These calculated values have been blurred a little, so none is exact

Crystal, Symmetry, Case, Method, Remark, Result
sapphire (Al2O3), -, empty O lattice site next to the Hf_Al substitutional defect, approximate HSE06, -, complex binding energy for total charge +3 -0.6 eV
beta-Ga2O3, -, N_O-Ga_i complex, approximate HSE06, -, +2/0 thermodynamic level (from VBM) 4.04 eV
diamond cubic Si, Fd-3m, B_Si substitution next to a C_i interstitial, approximate HSE06, -, transition level above valence band (+1/0) 0.7 eV
InGaZnO4, P2/m, "Al_Zn-Si_Ga pair, an ordered alloy", approximate HSE06, -, "binding energy, neutral complex from neutral partners 0.31 eV"
GaAs, F-43m, "Mg interstitial [+2], zinc-blende", approximate HSE06, -, rate-limiting migration barrier (in all three dimensions) 0.5 eV
bulk 2H-WS2, -, Cl occupying one S site with a vacancy left by a missing W atom as its nearest neighbour, approximate HSE06, Cl_S–v_W(-3) may not be converged; at or just beyond a band edge in HSE06, transition level above valence band (-2/-3) 1.73 eV
bulk hexagonal BN, -, substitutional B on the N site in the first coordination shell of a single C atom replacing N, approximate HSE06, B_N–C_N(+3) may not be converged, energy of the +3/+1 transition above the valence band top -0.38 eV
"zircon, ZrSiO4", -, Al on Si's site next to Y on Zr's site, approximate HSE06, -, binding energy associated with Al_Si(-1) + Y_Zr(-1) → Al_Si–Y_Zr(-2) -0.47 eV
HfO2, Pca21, zirconium replacing a hafnium atom paired with zirconium in place of one hafnium atom, approximate HSE06, -, energy of the 0/-1 transition above the valence band top 5.89 eV
C, Fd-3m, Al replacing a C atom paired with Si on the C site, approximate HSE06, -, binding energy (attraction positive) for Al_C(0) + Si_C(0) → Al_C–Si_C(0) -1.3 eV
wurtzite GaN, P63mc, gallium vacancy beside scandium in place of one gallium atom, approximate HSE06, Sc_Ga–v_Ga can rearrange into a lower defect, transition level above valence band (-1/-2) 1.72 eV
ZnSe, F-43m, "interstitial Zr diffusion, zinc-blende, charge +2, unpaired electrons: 2", approximate r2SCAN, "The search reached its limit of time before it had tried every likely hop, so a lower path is likelier than usual; If the spin changes on the way, to 0 unpaired electrons, the barrier in r2SCAN could be as low as 0.74 eV; If the spin changes on the way, to 0 unpaired electrons, the barrier in HSE06 could be as low as 0.90 eV", migration barrier (in all three dimensions) 1.63 eV
germanium, -, S occupying one Ge site next to Al at a site normally held by Ge, approximate HSE06, -, thermodynamic 0/-1 level above the valence band 0.48 eV
CdTe, F-43m, "migration of interstitial Cl, zinc-blende, charge -1", approximate HSE06, -, activation energy for migration (in all three dimensions) 0.73 eV
Y2O3, -, "Mg_Y-V_Y pair in charge state -4, bixbyite", approximate r2SCAN, "The guest and the vacancy have formal charges of one sign, so they may repel, and be kept together only by the definition", diffusion barrier (in all three dimensions) 2.81 eV
cubic Sc2O3, -, complex of a F_O substitution and a Mg atom occupying a Sc site, approximate HSE06, -, +1/0 level relative to the VBM 0.98 eV